Read every value below as a machine-learned estimate of what the stated method would give, not as a calculation or measurement. Some random noise has been added.

For the interfacial work of separation (both surfaces relaxed, impurity retained by the one that binds it more strongly) for Rh(111) on corundum-type Al2O3(0001) with P impurities at 2.6e14 cm⁻² where the two meet (remark: this method failed a lab check: a work of adhesion's change between two substrates), the ML-estimated r2SCAN+rVV10 value is 1.3 J/m².
Q: What is the ML-estimated HSE06 pair binding strength (energy by which the neutral pair lies below its separate neutral constituents) for the product of Pd at an interstitial site falling into the Zn monovacancy in wurtzite ZnO? A: 4.7 eV.
For the Al(111)/molybdenum disilicide-type MoSi2(101) interface after the addition of 4.9 C atoms per square nanometre (remark: not checked against measurements), the ML-estimated r2SCAN work of separation is 2.22 J/m2.
Our ML-estimated HSE06 estimate of the neutral complex binding energy for a single C atom replacing Se and a single Sb atom replacing Se side by side in bulk 2H-WSe2 is about 0.41 eV.
Next is Hf at a site normally held by Si adjacent to a single In atom replacing Si in silicon (remark: all defects neutral), where ML-estimated HSE06 puts the pairwise binding energy at about 1.0 eV.
Method: ML-estimated r2SCAN; property: interfacial segregation energy (energy at the preferred interface site, taking the semiconductor interior as zero); structure: the Zn-on-Si substitution at an interface site in the Au (fcc)/Si(001) stack (remark: an idealized interface); value: -1.0 eV.
Note that the ML-estimated HSE06 defect-pair binding energy (all species neutral, positive for attraction) for the nearest-neighbour pair of Pt occupying one Si site and one Ni atom in place of a host Si atom in silicon is about 0.4 eV.
Here the binding energy (cost of moving the two defects far apart, all species neutral) for Li at a site normally held by Si and a single Ru interstitial on neighbouring sites in SiGe, ordered as zinc blende (the real alloy is random) is given by ML-estimated HSE06 as 2.5 eV.
What does ML-estimated r2SCAN+rVV10 give for the film-substrate work of separation (including relaxation, with the impurity remaining on the surface where it is more stable) of the Au(001)/MgGa2O4(001) (spinel structure) interface after the addition of a sheet density of 4.3e14 O atoms per cm² (remark: this method failed a lab check: a work of adhesion's change between two substrates)? 0.8 J/m2.
Property: cluster binding energy (isolated neutral vacancy and dopants minus the neutral cluster); system: a monovacancy with two B and two In substituted in its first shell in Ge (Fd-3m); ML-estimated HSE06 value: 1.96 eV.
Here the incremental interstitial binding energy for Si containing the O interstitial attached to a monovacancy with three Te substituted in its first shell (remark: all defects neutral) is given by ML-estimated HSE06 as 1.1 eV.
The film-substrate work of separation (including relaxation, with the impurity remaining on the surface where it is more stable) that ML-estimated r2SCAN+rVV10 assigns to Au(111) on Sr-ended SrHfO3(101) (orthorhombic perovskite structure) with 0.94 ML of O trapped beneath the film (remark: this method failed a lab check: a work of adhesion's change between two substrates) is 1.4 J/m2.
